# Machine-learning estimates (not first-principles results)

We ran ML-r2SCAN on the (001) surface plane of AlCaMg in Imma and found that its work function is 3.2 eV.